Estimates, from a fitted model

Columns: ML-estimated band gap [electron-volts]; ML-estimated bulk modulus [GPa]; ML-estimated heat of formation [eV atom⁻¹]; ML-estimated linear coefficient of thermal expansion [10⁻⁶/K]; ML-estimated Debye temperature [K]
InS2: 1.97 52 -0.58 10 248
AlKS2 [I4/mcm]: 4.55 27 -1.55 24 275
BiTe0.9Se0.1I [P6_3mc]: 0.51 21 -0.29 22 127
Yb2O2TiN2: 2.67 180 -2.65 7.9 439
K0.36Na0.64Tl0.84Cl3: 2.95 16 -1.42 32 149
CsNi0.1Co1.9S2: 0.80 37 -0.76 24 222
Cs2V4Ni4O15: 2.06 51 -2.06 13 366
Mg2V1.8Nb0.2O7 [P-1]: 2.89 80 -2.70 7.5 510
Sc0.99Yb0.01BO3: 6.05 170 -3.36 4.9 716
Co0.9Cu0.1O: 2.31 180 -1.23 12 480
Rb2Gd0.8Al15.2Cd3O28: 5.23 120 -3.14 5.4 504
Sn2.9Al0.1N4: 1.82 170 -0.02 6.7 482
K7P4Ta: 1.53 20 -0.63 30 205
Cr2S1.2Se1.8: 0.82 62 -0.79 11 306
Hf0.9Zr0.1I4: 2.30 12 -0.99 29 106
Cu0.6Zn0.4Cr2S4: 1.35 90 -0.85 9 363
TbRb3Cl6: 6.39 16 -2.42 32 163
AlLa3O6: 5.62 120 -3.72 9 402
Mn0.16Al0.84N: 4.66 190 -1.47 4.1 789
AgPPbS3: 2.16 36 -0.37 16 184
Sr2GeO4: 5.08 90 -2.86 11 401
CdBaSe2: 2.29 41 -1.51 14 195
CdMg2As2: 1.09 54 -0.56 17 279
FeN0.15H7.85Br2O4: 3.16 23 -1.00 23 270